{"formula": "Sc5Co4Fe", "sg": "P4/mmm", "xc": "ML-r²SCAN", "elastic constant C13 [GPa]": 50}
{"formula": "yttrium tin selenide (Y3SnSe2)", "sg": "Immm", "xc": "ML-r2SCAN+rVV10", "elastic constant C13 [GPa]": 43}
{"formula": "strontium zinc fluoride (Sr2Zn7F18)", "sg": "P-1", "xc": "ML-r²SCAN", "elastic constant C13 [GPa]": 60}
{"formula": "CaVAsO6", "sg": "P-31c", "xc": "ML-r²SCAN", "elastic constant C13 [GPa]": 60}
{"formula": "lanthanum iron nitride (LaFeN)", "sg": "Fmmm", "xc": "ML-r2SCAN+rVV10", "elastic constant C13 [GPa]": 70}
{"formula": "Ca6Ga4AsP7", "sg": "P4/mmm", "xc": "ML-r²SCAN", "elastic constant C13 [GPa]": 29}
{"formula": "AgB3As2H6S", "sg": "P-1", "xc": "ML-r2SCAN+rVV10", "elastic constant C13 [GPa]": 12}
{"formula": "intermetallic Ta2AuMn3", "sg": "P63/mmc", "xc": "ML-r²SCAN", "elastic constant C13 [GPa]": 74}
{"formula": "intermetallic La4CuAgAu2", "sg": "R-3m", "xc": "ML-r²SCAN", "elastic constant C13 [GPa]": 52}
{"formula": "tantalum aluminum boride (Ta21Al4B2)", "sg": "R3m", "xc": "ML-r²SCAN", "elastic constant C13 [GPa]": 133}
{"formula": "intermetallic ScWIr2", "sg": "I4/mmm", "xc": "ML-r²SCAN", "elastic constant C13 [GPa]": 192}
{"formula": "cobalt scandium sulfide (Co3ScS8)", "sg": "R-3", "xc": "ML-r²SCAN", "elastic constant C13 [GPa]": 60}